Within ML-r²SCAN with HSE06 band edges, a substitutional Y impurity at the Zn site in Zn₃In₆SiAg₂S₁₅ in I4̄, tetragonal (at the chemical potential limit most favorable to the defect) (remark: further charges may be stable) is found to have a formation energy with Fermi level in mid gap of 0.98 eV.
Within ML-r²SCAN with HSE06 band edges, a substitutional Sn impurity at the In site in indium fluoride in R3̄c, rhombohedral (at the chemical potential limit most favorable to the defect) (remark: further charges may be stable) is found to have a formation energy with Fermi level in mid gap of -1.70 eV.
Within ML-r²SCAN with HSE06 band edges, interstitial O in ordered Cd₀.₇₅Zn₀.₂₅O in Pmn2₁, orthorhombic (at the chemical potential limit most favorable to the defect) (remark: further charges may be stable) is found to have a formation energy with Fermi level in mid gap of 2.41 eV.
Within ML-r²SCAN with HSE06 band edges, a substitutional Ga impurity at the Si site in copper zinc silicon sulfide in I4̄2m, tetragonal (at the chemical potential limit most favorable to the defect) (remark: further charges may be stable) is found to have a formation energy with Fermi level in mid gap of -0.08 eV.
A Ni interstitial defect in ordered Mg₀.₅Zn₀.₅SiAs₂ in I4̄, tetragonal was studied in an ML model of the study of a defect (r²SCAN, against HSE06's band edges) (remark: further charges may be stable), where its defect's formation energy in mid-gap, under the growth that favours it equals 1.55 eV.
Within ML-r²SCAN with HSE06 band edges, S on N's site in Hf2N2Se in P63/mmc (in the growth that favours it most) (remark: further charges may be stable) is found to have a formation energy with Fermi level in mid gap of 1.53 eV.
Within ML-r²SCAN+rVV10 with HSE06 band edges, a substitutional Sn impurity at the Sb site in KSb in P2₁/c, monoclinic (at the chemical potential limit most favorable to the defect) (remark: further charges may be stable) is found to have a formation energy with Fermi level in mid gap of 0.53 eV.
Within an ML model of the study of a defect (r²SCAN+rVV10, against HSE06's band edges), a H interstitial defect in ordered CdGe₀.₅Si₀.₅As₂ in I4̄, tetragonal (remark: further charges may be stable) is found to have a defect's formation energy in mid-gap, under the growth that favours it of 1.50 eV.
A substitutional P impurity at the Te site in BiSbTe₃ in R3m, rhombohedral (at the chemical potential limit most favorable to the defect) was studied in ML-r²SCAN+rVV10 with HSE06 band edges (remark: further charges may be stable), where its formation energy with Fermi level in mid gap equals 0.44 eV.
Interstitial Ni in Bi2Mo3O12 in P21/c was studied in an ML model of the study of a defect (r²SCAN, against HSE06's band edges) (remark: further charges may be stable), where its defect's formation energy in mid-gap, under the growth that favours it equals -0.06 eV.
A substitutional N impurity at the S site in MgInOS in Cc, monoclinic (at the chemical potential limit most favorable to the defect) was studied in ML-r²SCAN with HSE06 band edges (remark: further charges may be stable), where its formation energy with Fermi level in mid gap equals 2.55 eV.
Within ML-r²SCAN with HSE06 band edges, a substitutional F impurity at the O site in calcium metaphosphate in Cc, monoclinic (at the chemical potential limit most favorable to the defect) (remark: further charges may be stable) is found to have a formation energy with Fermi level in mid gap of 1.05 eV.